## GaYS3 (P2_1/m)
ML-r²SCAN and r²SCAN+rVV10 results
electronic permittivity: 5.2

## Tl2H4IrF9 (Ama2)
ML-r2SCAN results
electronic permittivity by r2SCAN: 2.7

## SrSnP2O8 (C2/m)
ML-r2SCAN results
electronic permittivity: 2.8

## FeBa2O3Br (P4/nmm)
ML-HSE06 results
electronic permittivity: 4.1

## RbSrSiO4H (P2_1)
ML-r²SCANh results
electronic permittivity: 2.6

## Sc2FeBiO6 (R3)
ML-HSE06 results
electronic permittivity: 5.1

## Ba3Co2O5Cl2 (Imm2)
ML-HSE06 results
electronic permittivity: 4.5

## SbH4Ni(HCO2)Br2 (C2/c)
ML-HSE06 results
electronic permittivity: 3.6

## (NH4)2PO2NH2S (P-1)
ML-r2SCAN results
electronic permittivity: 2.7

## TiZrSrO5 (Cm)
ML-HSE06, on the structure from r²SCAN results
electronic permittivity in HSE06: 4.2

## Bi4Li3Na5Te2O17 (C2)
ML-HSE06 results
electronic permittivity: 3.8

## RaSi7N10 (P2_1/m)
ML-HSE06 results
electronic permittivity: 4.0

## Mg6SeTe5 (C2/m)
ML-HSE06 results
electronic permittivity: 7.4

## Bi2TbO4Cl (P4/mmm)
ML-HSE06 results
electronic permittivity: 4.9

## V3CdO8 (Iba2)
ML-r²SCAN+U and HSE06 results
electronic permittivity: 4.5

## C5H5O4Cl (P-1)
ML-HSE06 results
electronic permittivity: 2.7

## HfCs2S3 (Cmcm)
ML-r2SCAN results
electronic permittivity by r2SCAN: 4.1

## CuKP2S6 (I4/mcm)
ML-r²SCAN and r²SCAN+rVV10 results
electronic permittivity: 4.7

## SrCaTi2N4 (P4mm)
ML-HSE06 results
electronic permittivity: 6.6

## Mg2CeSi2P6 (I-42d)
ML-HSE06 results
electronic permittivity: 11

## Nb3Mg6O14 (P3)
ML-HSE06 results
electronic permittivity: 3.9

## C12H8Cl3NO2S (P-1)
ML-HSE06 results
electronic permittivity: 2.9

## BaNi2P2O8 (R-3)
ML-HSE06 results
electronic permittivity: 3.1

## PbAsO2F (Cmcm)
ML-r2SCAN results
electronic permittivity by r2SCAN: 4.2

## V2TiZnO8 (R-3m)
ML-HSE06 results
electronic permittivity: 4.5

## magnesium ferrite (C222_1)
ML-r2SCAN results
electronic permittivity by r2SCAN: 5.6

## CdAl4P4S (R3m)
ML-r²SCANh results
electronic permittivity: 6.7

## Sr2GeAs2 (P21/c)
ML-r2SCAN results
electronic permittivity: 10

## potassium sulfide (Fm-3m)
ML-r²SCAN and r²SCAN+rVV10 results
electronic permittivity: 2.9

## SrTcS3 (Pnma)
ML-HSE06 results
electronic permittivity: 9

## CuHo2SrO5 (Pnma)
ML-r2SCAN results
electronic permittivity by r2SCAN: 4.5

## thallium niobate (P4mm)
ML-r2SCAN results
electronic permittivity by r2SCAN: 5.4